Rough figures, taken from calculations and perturbed at random

Calculations on a vacancy–Si defect pair (V_As–Si_Al) in zinc blende aluminium arsenide with approximate hybrid DFT (HSE06) (remark: Si_Al–v_As(-2) can rearrange into a lower defect; Si_Al–v_As can rearrange into a lower defect; at or just beyond a band edge in HSE06) yield an ε(-1/-2) − E_v of 1.61 eV.
Calculations on a vacancy–Y defect pair (V_O–Y_Al) in alpha-aluminium oxide (R-3c, rhombohedral) with approximate hybrid DFT (HSE06) yield an ε(+1/0) − E_v of 4.74 eV.
Calculations on a Ti–Al defect pair (Ti_Mg–Al_Mg) in magnesia (Fm-3m, cubic) with approximate hybrid DFT (HSE06) yield an ε(+1/0) − E_v of 7.02 eV.
With approximate hybrid DFT (HSE06), we obtain for Al on Si's site next to P on Si's site in 4H-SiC (P63mc) a complex binding energy for neutral pair from neutral constituents (positive if bound) of 3 eV.